Estimated by a model fitted to DFT

compound, functional, remark, result
NiAl (110)/Ti-terminated Mn5Si3-type Ti5Si3 (0001), ML-predicted r2SCAN+rVV10, "this method has passed no lab check, and failed one on pairs that react", work of interfacial separation per unit area 2.73 J/m^2
P63/mmc GaSe(0001) on P-3m1 MgI2(01-11), ML-predicted r2SCAN+rVV10, -, interface separation energy 0.17 J/m^2
Ni (100)/TiAl3 (112) interface, ML-predicted r2SCAN+rVV10, -, interface separation energy 4.35 J/m^2
P63/mmc Pt2B(0001) on Pm-3m BaNbO3(100), ML-predicted r2SCAN+rVV10, -, interface separation energy 2.11 J/m^2
Ta2N (10-10)/monoclinic MoO2 (010) interface, ML-predicted r2SCAN+rVV10, -, interface separation energy 3.01 J/m^2
Ge (111)/CaAgP (0001) interface, ML-predicted r2SCAN+rVV10, -, interface separation energy 1.25 J/m^2
BaNbO3 (100)/Ti2GaN (0001) interface, ML-predicted r2SCAN+rVV10, -, interface separation energy 2.84 J/m^2
P63/mmc Ti2AlN(0001) on Pnma SrH2(100), ML-predicted r2SCAN+rVV10, this method failed a lab check: work of separation, interface separation energy 2.17 J/m^2